Surrogate-model predictions

Within ML-estimated r2SCAN+rVV10, WTe<sub>2</sub>(001) (Pmn2<sub>1</sub>) on a WSi<sub>2</sub>(101) (I4/mmm) substrate is found to have an interface separation energy of 0.48 J/m^2. Within ML-estimated r2SCAN+rVV10, NbAs(101) (I4<sub>1</sub>md) on a KErTe<sub>2</sub>(11-20) (R-3m) substrate (remark: this method failed a lab check: work of separation) is found to have an interface separation energy of 1.25 J/m^2. P63/mmc Mg(10-10) on I4/mmm HfH2(101) was studied in ML-estimated r2SCAN+rVV10, where its interface separation energy equals 1.75 J/m^2. Within ML-estimated r2SCAN+rVV10, Y<sub>3</sub>Ge<sub>4</sub>(001) (Cmcm) on an YGa<sub>2</sub>(11-20) (P6/mmm) substrate is found to have an interface separation energy of 1.81 J/m^2. AgAlTe<sub>2</sub>(110) (I-42d) on a BaHBr(001) (P4/nmm) substrate was studied in ML-estimated r2SCAN+rVV10, where its interface separation energy equals 0.28 J/m^2. TiRu(111) (Pm-3m) on an Os(0001) (P6<sub>3</sub>/mmc) substrate was studied in ML-estimated r2SCAN+rVV10, where its interface separation energy equals 4.98 J/m^2. Within ML-estimated r2SCAN+rVV10, a La(001)/BaF<sub>2</sub>(110) stack (remark: this method failed a lab check: a work of adhesion's change between two substrates) is found to have a work of interfacial separation per unit area of 0.67 J/m^2. Within ML-estimated r2SCAN+rVV10, Ca<sub>2</sub>Sn(001) (Pnma) on a NaYS<sub>2</sub>(0001) (R-3m) substrate is found to have an interface separation energy of 0.62 J/m^2. Within ML-estimated r2SCAN+rVV10, NbO(100) (Pm-3m) on a Ca<sub>3</sub>SnO(100) (Pm-3m) substrate (remark: this method failed a lab check: work of separation) is found to have an interface separation energy of 1.84 J/m^2. I4/mmm TaNi2(001) on I4/mmm Sr3Ti2O7(001) was studied in ML-estimated r2SCAN+rVV10 (remark: this method failed a lab check: work of separation), where its interface separation energy equals 1.25 J/m^2. Within ML-estimated r2SCAN+rVV10, YPd<sub>3</sub>(111) (Pm-3m) on a BaNbO<sub>3</sub>(111) (Pm-3m) substrate is found to have an interface separation energy of 3.52 J/m^2. YbSi<sub>2</sub>(10-11) (P6/mmm) on a TiTc(100) (Pm-3m) substrate was studied in ML-estimated r2SCAN+rVV10, where its interface separation energy equals 4.04 J/m^2. Within ML-estimated r2SCAN+rVV10, IrP<sub>3</sub>(100) (Im-3) on a CaZrO<sub>3</sub>(010) (Pnma) substrate is found to have an interface separation energy of 1.18 J/m^2. Within ML-estimated r2SCAN+rVV10, LaSn<sub>3</sub>(110) (Pm-3m) on a Cu(100) (Fm-3m) substrate is found to have an interface separation energy of 2.01 J/m^2. Within ML-estimated r2SCAN+rVV10, CuAl(001) (C2/m) on a Ni(111) (Fm-3m) substrate is found to have an interface separation energy of 3.82 J/m^2. Within ML-estimated r2SCAN+rVV10, NbP(001) (I4<sub>1</sub>md) on a RhF<sub>3</sub>(10-14) (R-3c) substrate (remark: this method failed a lab check: work of separation) is found to have an interface separation energy of 4.1 J/m^2. Within ML-estimated r2SCAN+rVV10, Ti(0001) (P6<sub>3</sub>/mmc) on a BaTiO<sub>3</sub>(110) (P4mm) substrate (remark: this method failed a lab check: work of separation) is found to have an interface separation energy of 2.8 J/m^2. Within ML-estimated r2SCAN+rVV10, P63/mmc Ru(10-10) on I4/mmm NbPd3(101) is found to have an interface separation energy of 5.93 J/m^2. Within ML-estimated r2SCAN+rVV10, NiSb<sub>2</sub>(010) (Pnnm) on a La<sub>2</sub>BiO<sub>2</sub>(101) (I4/mmm) substrate is found to have an interface separation energy of 0.95 J/m^2. Within ML-estimated r2SCAN+rVV10, Sn(110) (I4<sub>1</sub>/amd) on a TlBr(110) (Pm-3m) substrate (remark: this method failed a lab check: work of separation) is found to have an interface separation energy of 0.42 J/m^2. Nb<sub>4</sub>N<sub>5</sub>(001) (I4/m) on a Mo(100) (Im-3m) substrate was studied in ML-estimated r2SCAN+rVV10, where its interface separation energy equals 4.04 J/m^2. Hf<sub>2</sub>Si(101) (I4/mcm) on a Mg(0001) (P6<sub>3</sub>/mmc) substrate was studied in ML-estimated r2SCAN+rVV10, where its interface separation energy equals 1.93 J/m^2. Im-3m Nb(110) on Fm-3m Th(110) was studied in ML-estimated r2SCAN+rVV10, where its interface separation energy equals 2.86 J/m^2. Within ML-estimated r2SCAN+rVV10, SmRh(110) (Pm-3m) on a LiNbO<sub>2</sub>(0001) (P6<sub>3</sub>/mmc) substrate (remark: this method failed a lab check: work of separation) is found to have an interface separation energy of 1.53 J/m^2. Within ML-estimated r2SCAN+rVV10, ThTe(111) (Pm-3m) on a Hf<sub>2</sub>Ge(112) (I4/mcm) substrate is found to have an interface separation energy of 3.2 J/m^2. Within ML-estimated r2SCAN+rVV10, Mo<sub>2</sub>GaC(0001) (P6<sub>3</sub>/mmc) on an YSi<sub>2</sub>(001) (I4<sub>1</sub>/amd) substrate is found to have an interface separation energy of 4.27 J/m^2. Cs(110) (Im-3m) on a BaO(100) (Fm-3m) substrate was studied in ML-estimated r2SCAN+rVV10 (remark: this method failed a lab check: work of separation), where its interface separation energy equals 0.17 J/m^2. Within ML-estimated r2SCAN+rVV10, Ti(10-10) (P6<sub>3</sub>/mmc) on a FeRh(110) (Pm-3m) substrate is found to have an interface separation energy of 4.27 J/m^2. Within ML-estimated r2SCAN+rVV10, Fm-3m Co2MnSn(100) on P4/nmm BaZrN2(001) (remark: this method failed a lab check: work of separation) is found to have an interface separation energy of 1.46 J/m^2. Within ML-estimated r2SCAN+rVV10, TlErS<sub>2</sub>(0001) (R-3m) on a CaO(100) (Fm-3m) substrate is found to have an interface separation energy of 0.24 J/m^2. SrMg(111) (Pm-3m) on a WC(10-11) (P-6m2) substrate was studied in ML-estimated r2SCAN+rVV10, where its interface separation energy equals 2.26 J/m^2. Within ML-estimated r2SCAN+rVV10, BaPbO<sub>3</sub>(001) (Imma) on a GeTe(11-20) (R3m) substrate is found to have an interface separation energy of 1.65 J/m^2.